Estimates, from a fitted model

Each compound, then its ML-estimated formation enthalpy [eV/at.]
EuPd₃B₀.₄₆₀₈W₀.₀₁₉₂ -0.68
W₅Ga₃ 0.00
Cs₇Ag₂I₃Cl₆ -1.80
ErAlAgCl₇ -1.88
PrRhS₃ -1.45
Er₅K₂ 0.07
yttrium(III) selenide (Y₂Se₃) -2.14
Ti₀.₂₅As₀.₇₅H₁.₅ -0.09
Rb₅Fe₃F₁₄ -2.84
SnPbO4 -1.41
SnCu₂O₄ -1.25
TmFe4W8 0.02
Cu₂SiO₄ -1.79
KAlC (space group Pmmn, orthorhombic) -0.05
Ge₄Rh₃ -0.48
SrMg(GeO₃)₂ -2.59